At the ML-HSE06 hybrid DFT level, Ir on Ca's site in CaMgGe2O6 in C2/c (remark: further charges may be stable) shows a trap level Et − Ev (-1/0) of 4.65 eV.
At the ML-HSE06 hybrid DFT level, Ge vacancy in TiGeO4 in P21 (remark: further charges may be stable) shows a trap level Et − Ev (-1/0) of 1.27 eV.
At the ML-r²SCAN with HSE06 band edges level, Li vacancy in Li3PS4 in Pmn21 (remark: further charges may be stable) shows a trap level Et − Ev (-1/0) of 1.07 eV.
According to ML-DD-RSH-CAM, a substitutional Pt impurity at the Ta site in Ba3SrTa2O9 (barium strontium tantalum oxide) in P-3m1 (remark: further charges may be stable) has a trap level Et − Ev (-1/0) of 2.27 eV.
According to ML-r²SCAN with HSE06 band edges, a substitutional Li impurity at the Mg site in MgCu2SiSe2S2 in Fmm2 (remark: further charges may be stable) has a trap level Et − Ev (-1/0) of 0.13 eV.
According to ML-r²SCAN with HSE06 band edges, Si on Se's site in Ga2SiSe in I-42d (remark: further charges may be stable) has a trap level Et − Ev (-1/0) of 0.17 eV.
At the ML-HSE06 hybrid DFT level, Ni on Lu's site in BaLu2O4 in P21/m (remark: further charges may be stable) shows a trap level Et − Ev (-1/0) of 1.23 eV.
At the ML-HSE06 hybrid DFT level, a substitutional Ni impurity at the Sn site in BeSnAs2 (beryllium tin arsenide) in I-42d (remark: further charges may be stable) shows a trap level Et − Ev (-1/0) of 0.15 eV.
At the ML-r²SCAN+rVV10 with HSE06 band edges level, a substitutional As impurity at the Se site in GaAgTeSe in Cc (remark: further charges may be stable) shows a trap level Et − Ev (-1/0) of 0.38 eV.
According to ML-HSE06 hybrid DFT, a substitutional Pd impurity at the P site in ZnGa2SnP4 (zinc gallium tin phosphide) in I-42m (remark: further charges may be stable) has a trap level Et − Ev (-1/0) of 0.96 eV.
According to ML-HSE06 hybrid DFT, a substitutional C impurity at the Se site in BaAgScSe3 (barium silver scandium selenide) in P2_1/m (remark: further charges may be stable) has a trap level Et − Ev (-1/0) of 0.38 eV.
According to ML-r²SCAN+rVV10 with HSE06 band edges, a substitutional Sb impurity at the S site in NbAg3Se2S2 in Cmm2 (remark: further charges may be stable) has a trap level Et − Ev (-1/0) of 0.98 eV.